Estimates, from a fitted model

# ML-estimated band gap energy [electron volts]; ML-estimated dielectric constant; ML-estimated coefficient of thermal conductivity [W m⁻¹ K⁻¹]
NaZnBr2O12: 3.63 5.5 1.60
AgVCs2Te4: 0.90 9.1 0.54
Ca2Sb3O11N: 3.51 10.6 2.58
PbTe0.55Se0.315O0.035S0.1: 0.36 296 0.88
Cu2ZnSn0.1Ge0.9Se4 (I-4): 1.31 11.9 3.14
CrB2Ca6O12: 2.88 11.5 2.61
Ge0.63Fe0.37Sb2Te4 (R-3m): 0.31 192 0.76
Cu8Zr3La6GeSe21: 1.12 19.6 0.69